We used a machine-learned model to estimate what the named method would give for every value below; these are not calculations or measurements. Some random noise has been added.

Note that the surrogate r2SCAN meta-GGA segregation energy (final minus initial energy as the dopant leaves the semiconductor interior for the best interface site) for a single zinc interstitial at the buried interface of WGe2-covered Si(111) (remark: an idealized interface) is about -1.8 eV.
We consider an extra zinc atom between lattice sites at the interface of Sr on Si(111) (remark: an idealized interface), for which the surrogate r2SCAN meta-GGA bulk-to-interface transfer energy (dopant energy at the best interface site minus that in the semiconductor) is -2.9 eV.
Question: For zirconium at an interstitial site at the buried interface of Sc0.9Hf0.1O1.55-covered Si(001) (remark: an idealized interface; a learned potential made the glass), what is the dopant segregation energy (best interface site relative to the semiconductor interior, negative if the interface is preferred) in surrogate r2SCAN meta-GGA? Answer: -2.9 eV.
We consider the Ti_i defect at the boundary between Si(111) and a film of LaH2 (remark: an idealized interface), for which the surrogate r2SCAN meta-GGA segregation energy is -0.06 eV.
Density functional theory with surrogate r2SCAN meta-GGA puts the solute segregation energy (energy with the dopant at its preferred interface site less that with it in the semiconductor) for a substitutional antimony atom at the Si(111) face beneath a layer of HfRh (remark: an idealized interface) at about -1.0 eV.
In surrogate r2SCAN meta-GGA, the best-site segregation energy (interface minus semiconductor interior) associated with the W_i defect at the interface between Ga0.7La0.3O1.5 and Si(001) (remark: an idealized interface; a learned potential made the glass) is about 0.25 eV.
If surrogate r2SCAN meta-GGA is used for an interface between Ni3Si (Cu3Au type) and Ge(110) containing interstitial titanium (remark: an idealized interface), the resulting bulk-to-interface segregation energy is about -2.5 eV.
This section concerns one hydrogen atom in an interstitial position at the junction of Pt2Si and SiGe(001) (remark: an idealized interface), whose segregation energy (best interface site versus semiconductor bulk, negative values favour pile-up) in surrogate r2SCAN meta-GGA is about -0.8 eV.
The surrogate r2SCAN meta-GGA prediction for the segregation energy (energy change on moving the dopant from inside the semiconductor to its most stable interface site) of the Cr_i defect in the interfacial region of Lu0.8Nb0.2O1.7/Ge(001) (remark: an idealized interface; a learned potential made the glass) is about -1.66 eV.
The best-site segregation energy (interface minus semiconductor interior) for the Sc_i defect at the SiO2/Ge(001) interface (remark: an idealized interface; a learned potential made the glass), according to surrogate r2SCAN meta-GGA, is -3.88 eV.
Surrogate r2SCAN meta-GGA puts the interfacial segregation energy (energy at the preferred interface site, taking the semiconductor interior as zero) for interstitial zinc at the plane of contact between VN and Si(001) (remark: an idealized interface) at -1.82 eV.
